Ti3Re2Cd (space group P4/mmm) by ML-rev-vdW-DF2 => estimated electronic band gap 0.00 eV
interface of In0.125Al0.8125Ga0.0625N with In0.0625Al0.3125Ga0.625N, coherently strained to (0001)-oriented AlN by ML-HSE06 + SOC (remark: this method failed a lab check) => hole barrier from In0.125Al0.8125Ga0.0625N into In0.0625Al0.3125Ga0.625N -0.34 eV
AlSb(110) contacted by Ta2AlC by ML-r²SCAN with HSE06 band edges (remark: this method failed a lab check) => Schottky barrier Φ_n 0.66 eV
CaSiO3 (calcium metasilicate) (space group P21/c), Gd-on-Ca substitution by ML-DD-RSH-CAM (remark: further charges may be stable; 4f levels left out) => charge-state transition level (−/0) referenced to the VBM 8.31 eV
YWN3 (space group C2/c) by ML-r2SCAN meta-GGA => ε_s 15.0
LiNdTiO4 (space group P4/nmm) by ML-r2SCAN meta-GGA => ε_s 21.6
Ti2InC MAX phase, neutral C monovacancy, C-rich chemical potentials by ML-r2SCAN meta-GGA => formation energy 3.77 eV
amorphous La2O3–Ga2O3–Ta2O5 (52 mol% La2O3, 38 mol% Ga2O3, 10 mol% Ta2O5) by an ML model of a learned potential => density 5.78 g/cm3
amorphous HfO2–Al2O3–MgO (80.6 mol% HfO2, 7.5 mol% Al2O3, 11.8 mol% MgO) by ML-r²SCAN+rVV10 (remark: a learned potential made the glass) => E_form -3.61 eV atom⁻¹
AgSbTeSe (space group Pnma) by ML-HSE06 hybrid DFT => estimated electronic band gap 1.09 eV
Sr2RhTaO6 (space group P21/m) by ML-HSE06 hybrid DFT => ion-clamped dielectric constant 5.19
C22H30N2O12 (space group P-1), native O interstitial by ML-r²SCAN with HSE06 band edges (remark: further charges may be stable) => charge-state transition level (0/+) referenced to the VBM 0.66 eV